Estimated by a model fitted to DFT

- Nb(111) on top of ZrPtGe(001): ML-estimated r2SCAN+rVV10 ideal work of separation (W_sep) 4.49 J/m²
- CuAu(110) on top of SrMg₂N₂(101̄1): ML-estimated r2SCAN+rVV10 (remark: this method failed a lab check: work of separation) ideal work of separation (W_sep) 1.38 J/m²
- F-43m ZnS(111)B on Pmn21 Cu2HgSiS4(010): ML-estimated r2SCAN+rVV10 ideal work of separation (W_sep) 0.62 J/m²
- PdHg(111) on top of FeAl₃Si₂(001): ML-estimated r2SCAN+rVV10 ideal work of separation (W_sep) 3.47 J/m²
- Fm-3m YH2(110) on Cmcm ScGe(010): ML-estimated r2SCAN+rVV10 ideal work of separation (W_sep) 1.77 J/m²
- I41/a CaMoO4(001) on Fm-3m KI(100): ML-estimated r2SCAN+rVV10 ideal work of separation (W_sep) 0.4 J/m²
- Fe(110) on top of Ti₃InN(100): ML-estimated r2SCAN+rVV10 ideal work of separation (W_sep) 4.13 J/m²
- CuSe₂(101) on top of cubic CuI(100): ML-estimated r2SCAN+rVV10 (remark: this method failed a lab check: work of separation) ideal work of separation (W_sep) 0.51 J/m²
- Y₂C(101̄4) on top of Y₅Ge₃(101̄0): ML-estimated r2SCAN+rVV10 ideal work of separation (W_sep) 1.67 J/m²
- Nb₅Te₄(100) on top of Cu₃Au(110): ML-estimated r2SCAN+rVV10 ideal work of separation (W_sep) 0.97 J/m²
- AlInP₂(100) [zincblende (110)] on top of SrCN₂(112̄0): ML-estimated r2SCAN+rVV10 ideal work of separation (W_sep) 1.1 J/m²
- YPd₃(100) on top of Cu(111): ML-estimated r2SCAN+rVV10 ideal work of separation (W_sep) 3.24 J/m²
- film of Al₃Sc(111) on MoSi₂(101) (molybdenum disilicide structure): ML-estimated r2SCAN+rVV10 (remark: this method has passed no lab check, and failed one on pairs that react) separation work 2.76 J/m²
- TmAu(111) on top of TbN(100): ML-estimated r2SCAN+rVV10 (remark: this method failed a lab check: work of separation) ideal work of separation (W_sep) 1.89 J/m²
- Co₂MnAl(111) on top of CaZn₂As₂(0001): ML-estimated r2SCAN+rVV10 (remark: this method failed a lab check: work of separation) ideal work of separation (W_sep) 2.82 J/m²
- C2 Ni5Ge3(100) on F-43m BP(110): ML-estimated r2SCAN+rVV10 (remark: this method failed a lab check: work of separation) ideal work of separation (W_sep) 2.52 J/m²
- Sb₂S₃(100) on top of LaGaO₃(001): ML-estimated r2SCAN+rVV10 ideal work of separation (W_sep) 0.39 J/m²
- film of Ir(111) on BaO(110) (rock salt structure): ML-estimated r2SCAN+rVV10 (remark: this method failed a lab check: a work of adhesion's change between two substrates) separation work 1.21 J/m²
- I-42d SiO2(001) on Pnnm RuSb2(101): ML-estimated r2SCAN+rVV10 ideal work of separation (W_sep) 1.46 J/m²
- Pmmn TaNi3(010) on F-43m BN(110): ML-estimated r2SCAN+rVV10 (remark: this method failed a lab check: work of separation) ideal work of separation (W_sep) 2.45 J/m²
- SrTiN₂(001) on top of NaMgAs(001): ML-estimated r2SCAN+rVV10 ideal work of separation (W_sep) 0.59 J/m²
- Au(110) on top of TaO₂(100): ML-estimated r2SCAN+rVV10 ideal work of separation (W_sep) 0.93 J/m²
- MoB₂(011̄2) on top of ScRh₃(111): ML-estimated r2SCAN+rVV10 ideal work of separation (W_sep) 4.1 J/m²
- ZrGeTe₄(010) on top of Si(110): ML-estimated r2SCAN+rVV10 ideal work of separation (W_sep) 0.84 J/m²
- Rh(001) on TiO2(110) (brookite structure): ML-estimated r2SCAN+rVV10 (remark: this method failed a lab check: a work of adhesion's change between two substrates) separation work 1.59 J/m²
- NiSb₂(010) on top of MgAu(110): ML-estimated r2SCAN+rVV10 ideal work of separation (W_sep) 1.3 J/m²
- Ag(001) on Pd-ended PdCoO2(0001) (delafossite structure): ML-estimated r2SCAN+rVV10 (remark: this method has passed no lab check, and failed one on pairs that react) separation work 3.16 J/m²
- film of La(001) on KTaO₃(110) (cubic perovskite structure): ML-estimated r2SCAN+rVV10 (remark: this method failed a lab check: a work of adhesion's change between two substrates) separation work 1.74 J/m²
- NbTe₄(110) on top of AgTaF₆(110): ML-estimated r2SCAN+rVV10 (remark: this method failed a lab check: work of separation) ideal work of separation (W_sep) 0.27 J/m²
- Fm-3m Ni(100) on R-3m Bi4Te3(01-15): ML-estimated r2SCAN+rVV10 (remark: this method failed a lab check: work of separation) ideal work of separation (W_sep) 2.42 J/m²
- ThN(100) on top of ZrSi₂(010): ML-estimated r2SCAN+rVV10 ideal work of separation (W_sep) 3.78 J/m²
- LaB₆(111) on top of NbSe₂(0001): ML-estimated r2SCAN+rVV10 ideal work of separation (W_sep) 0.87 J/m²